MgPd8Au2 (C2/m) by ML-r2SCAN, quasi-harmonic to first order -> mean linear thermal expansion at 300 K by r2SCAN 13 10⁻⁶/K
TiMn4Al6Sb2 (P-6m2) by ML-r2SCAN -> formation energy -0.2 eV per atom